A fitted model's guesses for real and hypothetical materials (not first-principles results):

When a substitutional Pm impurity at the Cd site in AgCuCdSiSe4 in No. 82 is calculated with ML-r2SCAN with HSE06 band edges (remark: further charges may be stable; 4f levels left out), the donor ionization energy (+/0) is 0.00 eV.

When non-crystalline 42.9Lu2O3–57.1SiO2 (mol%) is calculated with ML-r2SCAN+rVV10 (remark: a learned potential made the glass), the average number of nearest neighbors per cation is 5.34.

We ran ML-DFT-r2SCAN on MgHfZr2P in No. 123 and found that its lowest of the three principal unscreened plasma energies is 3.28 eV.

We ran ML-DFT-r2SCAN on CaRhO(AsO4) in No. 2 and found that its electron polaron binding energy E_p is 114 meV.

When CaCu5V2O12 in No. 3 is calculated with ML-DFT-r2SCAN, the cell volume per atom is 11.1 Å3/atom.

When MnZr6Br14 in No. 64 is calculated with ML-r2SCAN+rVV10, the universal anisotropic index is 0.38.

When a (02-21) slab of TiS2 in No. 166 is calculated with ML-r2SCAN+rVV10, the predicted E_gap at the surface is 0.15 eV.

We ran ML-DFT-r2SCAN on La5Rh2Ge5 in No. 12 and found that its width of the hyperbolic region is 0.000 eV.

We ran ML-DFT-r2SCAN on Ba4Sr2Ga in No. 12 and found that its hydrostatic bulk modulus is 9 GPa.

When Ba2Rh3PdSb4 in No. 115 is calculated with ML-DFT-r2SCAN, the ρ_calc is 8.33 g/cm3.

When Ba2Pt6AsSn in No. 12 is calculated with ML-DFT-r2SCAN, the visible light transmittance of a 10 nm film is 24.5 %.

We ran ML-DFT-r2SCAN on YSbPt in No. 74 and found that its reflectivity at 633 nm is 46.8 %.

When MgRu4B4 in I41/acd is calculated with ML-DFT-r2SCAN, the interband imaginary permittivity ε″ at 2 eV is 25.8.

We ran ML-r2SCAN+rVV10 on WS2(0001) with an Er(10-11) overlayer and found that its interface dipole is -1.17 eV.

When KCa2ReN4 in No. 31 (T = 300 K) is calculated with ML-DFT-r2SCAN, the lattice thermal conductivity (k_L) is 3.8 W/m·K.

We ran ML-DFT-r2SCAN on a (112) slab of SrMgZnPd2 in No. 119 and found that its average surface stress (f_xx + f_yy)/2 (positive in tension) is 0.64 N/m.